{"compound": "In3FeH8F4", "space_group": "R-3m, No. 166", "method": "ML-HSE", "predicted band gap [eV]": 1.77}